film of cubic KZnF3(100) on antifluorite Li2O(111) by ML-r2SCAN+rVV10 with HSE06 band edges => valence offset (film less substrate) -2.16 eV
film of cubic ErAuSn(100) on orthorhombic SrSnO3(010) by ML-r2SCAN+rVV10 with HSE06 band edges (remark: 4f levels left out) => valence offset (film less substrate) 3.89 eV